Machine-learning estimates, not calculations

{"formula": "Cmce Ga(111)/Pnma BaCO3(001) stack", "xc": "ML-estimated r2SCAN+rVV10", "remark": "this method failed a lab check: work of separation", "work per unit area to separate the interface into two free surfaces [J/m^2]": 0.46}
{"formula": "Pm-3m YbPd(111) on I4/mmm In(101)", "xc": "ML-estimated r2SCAN+rVV10", "work per unit area to separate the interface into two free surfaces [J/m^2]": 2.43}
{"formula": "Fm-3m Pb(111)/I4_122 CdAs2(100) stack", "xc": "ML-estimated r2SCAN+rVV10", "remark": "this method failed a lab check: work of separation", "work per unit area to separate the interface into two free surfaces [J/m^2]": 0.79}
{"formula": "Pm-3m SrHg(100)/Pm-3n W(100) stack", "xc": "ML-estimated r2SCAN+rVV10", "work per unit area to separate the interface into two free surfaces [J/m^2]": 2.54}
{"formula": "P6/mmm YbSi2(11-20)/Fm-3m Na2Se(111) stack", "xc": "ML-estimated r2SCAN+rVV10", "remark": "this method failed a lab check: work of separation", "work per unit area to separate the interface into two free surfaces [J/m^2]": 0.57}
{"formula": "P6_3mc CdS(0001)A/F-43m GaAs(111)B stack", "xc": "ML-estimated r2SCAN+rVV10", "work per unit area to separate the interface into two free surfaces [J/m^2]": 1.48}
{"formula": "Li(110) on Ga2O3(100) (β-gallia structure)", "xc": "ML-estimated r2SCAN+rVV10", "remark": "this method failed a lab check: a work of adhesion's change between two substrates", "reversible work per unit area to separate the interface into two free surfaces [J/m^2]": 1.5}
{"formula": "Pt(001) on Ta2Si(101) (CuAl2 structure)", "xc": "ML-estimated r2SCAN+rVV10", "remark": "this method has passed no lab check, and failed one on pairs that react", "reversible work per unit area to separate the interface into two free surfaces [J/m^2]": 5.34}
{"formula": "Pmmn Ag3Sn(100) on I4/mmm In(101)", "xc": "ML-estimated r2SCAN+rVV10", "work per unit area to separate the interface into two free surfaces [J/m^2]": 1.27}
{"formula": "I4/mcm Co2B(110)/I4/mmm NbGa3(101) stack", "xc": "ML-estimated r2SCAN+rVV10", "work per unit area to separate the interface into two free surfaces [J/m^2]": 4.16}
{"formula": "Im-3m Cs(110)/I4/mcm Hf2Si(101) stack", "xc": "ML-estimated r2SCAN+rVV10", "work per unit area to separate the interface into two free surfaces [J/m^2]": 0.68}
{"formula": "P6_3/mmc Pt2Si3(0001)/Pm-3m LiTl(100) stack", "xc": "ML-estimated r2SCAN+rVV10", "work per unit area to separate the interface into two free surfaces [J/m^2]": 2.05}